Estimates for ideal, clean interfaces

{"formula": "TiAl(110) deposited on Ag(110)", "xc": "surrogate r2SCAN+rVV10", "work of separation (WoS) [J/m^2]": 2.4}
{"formula": "Ba2Nb5O9(001) deposited on SrCaSi(001)", "xc": "surrogate r2SCAN+rVV10", "remark": "this method failed a lab check: work of separation", "work of separation (WoS) [J/m^2]": 1.6}
{"formula": "P63/mmc TaS2(0001) on P6/mmm LaCu2(0001)", "xc": "surrogate r2SCAN+rVV10", "work of separation (WoS) [J/m^2]": 2.5}
{"formula": "Zn(0001) deposited on Mo2GaC(10-10)", "xc": "surrogate r2SCAN+rVV10", "work of separation (WoS) [J/m^2]": 1.8}
{"formula": "Fd-3m NdMg2(111) on P-3m1 Sc2C(0001)", "xc": "surrogate r2SCAN+rVV10", "work of separation (WoS) [J/m^2]": 2}
{"formula": "AlB2(0001) deposited on fcc Co(111)", "xc": "surrogate r2SCAN+rVV10", "work of separation (WoS) [J/m^2]": 4.4}
{"formula": "TiGa3(112) deposited on Cu3VS4(100)", "xc": "surrogate r2SCAN+rVV10", "remark": "this method failed a lab check: work of separation", "work of separation (WoS) [J/m^2]": 1.5}
{"formula": "Im-3m V(110) on Pmmn Ag3Sn(001)", "xc": "surrogate r2SCAN+rVV10", "work of separation (WoS) [J/m^2]": 3.1}
{"formula": "KErTe2(10-14) deposited on YScO3(100)", "xc": "surrogate r2SCAN+rVV10", "work of separation (WoS) [J/m^2]": 0.9}
{"formula": "Cmcm LaRh(111) on P63/mmc WS2(0001)", "xc": "surrogate r2SCAN+rVV10", "remark": "this method failed a lab check: work of separation", "work of separation (WoS) [J/m^2]": 0.9}
{"formula": "TmAu(111) deposited on ZnGa2O4(100)", "xc": "surrogate r2SCAN+rVV10", "remark": "this method failed a lab check: work of separation", "work of separation (WoS) [J/m^2]": 3.5}
{"formula": "YGe3(010) deposited on Mo(110)", "xc": "surrogate r2SCAN+rVV10", "work of separation (WoS) [J/m^2]": 4.2}
{"formula": "Cr2AlC(0001) deposited on CsAgO(101)", "xc": "surrogate r2SCAN+rVV10", "remark": "this method failed a lab check: work of separation", "work of separation (WoS) [J/m^2]": 0.9}
{"formula": "TaAs(101) deposited on FeSe2(010)", "xc": "surrogate r2SCAN+rVV10", "remark": "this method failed a lab check: work of separation", "work of separation (WoS) [J/m^2]": 1.7}
{"formula": "Ag(110) deposited on IrGe4(10-11)", "xc": "surrogate r2SCAN+rVV10", "work of separation (WoS) [J/m^2]": 1.7}
{"formula": "P63/mcm Ta5N6(0001) on P-421m BaTe3(100)", "xc": "surrogate r2SCAN+rVV10", "remark": "this method failed a lab check: work of separation", "work of separation (WoS) [J/m^2]": 2.1}
{"formula": "ZrSi2(010) deposited on Os(10-11)", "xc": "surrogate r2SCAN+rVV10", "work of separation (WoS) [J/m^2]": 5.7}
{"formula": "TaC(100) deposited on TbHg(110)", "xc": "surrogate r2SCAN+rVV10", "work of separation (WoS) [J/m^2]": 2.2}
{"formula": "Pnnm NiSb2(010) on Pm-3m TlCl(110)", "xc": "surrogate r2SCAN+rVV10", "remark": "this method failed a lab check: work of separation", "work of separation (WoS) [J/m^2]": 0.4}
{"formula": "ZnAs2(100) deposited on BiOCl(001)", "xc": "surrogate r2SCAN+rVV10", "work of separation (WoS) [J/m^2]": 0.3}
{"formula": "Cmcm Zr3AlN(001) on P63/mmc YSF(0001)", "xc": "surrogate r2SCAN+rVV10", "remark": "this method failed a lab check: work of separation", "work of separation (WoS) [J/m^2]": 1.2}
{"formula": "Pmn21 WTe2(001) on Ibam SiSe2(010)", "xc": "surrogate r2SCAN+rVV10", "remark": "this method failed a lab check: work of separation", "work of separation (WoS) [J/m^2]": 0.2}
{"formula": "NbRh3(100) deposited on Fe3Si(100)", "xc": "surrogate r2SCAN+rVV10", "work of separation (WoS) [J/m^2]": 5.7}
{"formula": "PrHg(111) deposited on SiGe(110)", "xc": "surrogate r2SCAN+rVV10", "remark": "this method failed a lab check: work of separation", "work of separation (WoS) [J/m^2]": 2.3}
{"formula": "Li(110) bonded to polar orthorhombic hafnia-type HfO2(210)", "xc": "surrogate r2SCAN+rVV10", "remark": "this method failed a lab check: a work of adhesion's change between two substrates", "interfacial cleavage energy [J/m^2]": 1.5}
{"formula": "HoHg(100) deposited on ZrTe(10-11)", "xc": "surrogate r2SCAN+rVV10", "work of separation (WoS) [J/m^2]": 2.4}
{"formula": "Nb5Te4(100) deposited on CaWO4(112)", "xc": "surrogate r2SCAN+rVV10", "remark": "this method failed a lab check: work of separation", "work of separation (WoS) [J/m^2]": 0.4}
{"formula": "KF(100) deposited on HfS3(001)", "xc": "surrogate r2SCAN+rVV10", "work of separation (WoS) [J/m^2]": 0.2}
{"formula": "SrMoO4(001) deposited on AgTcO4(001)", "xc": "surrogate r2SCAN+rVV10", "work of separation (WoS) [J/m^2]": 1}
{"formula": "MgAg(100) deposited on Co2MnSi(111)", "xc": "surrogate r2SCAN+rVV10", "work of separation (WoS) [J/m^2]": 3}
{"formula": "Pm-3m ThRh3(100) on Cmcm AgCuS(001)", "xc": "surrogate r2SCAN+rVV10", "remark": "this method failed a lab check: work of separation", "work of separation (WoS) [J/m^2]": 3.2}
{"formula": "Fm-3m ErSb(100) on Fd-3m SrPd2(100)", "xc": "surrogate r2SCAN+rVV10", "work of separation (WoS) [J/m^2]": 1.7}